Estimated by a model fitted to DFT

We ran estimated r²SCAN+rVV10 on the monoclinic bismuth vanadate (010)/cubic rubidium iodide (110) interface and found that its work of separation per unit area is 0.3 J/m^2.

When the C49 zirconium disilicide (010)/pyrochlore lanthanum stannate (100) interface is calculated with estimated r²SCAN+rVV10 (remark: this method failed a lab check: work of separation), the work of separation per unit area is 2.8 J/m^2.

We ran estimated r²SCAN+rVV10 on the tetragonal zinc fluoride (100)/monoclinic lanthanum tantalate (001) interface and found that its work of separation per unit area is 1.4 J/m^2.

We ran estimated r²SCAN+rVV10 on the B2 TbMg(100)/trigonal barium zincate (011̄2) interface (remark: this method failed a lab check: work of separation) and found that its work of separation per unit area is 2.2 J/m^2.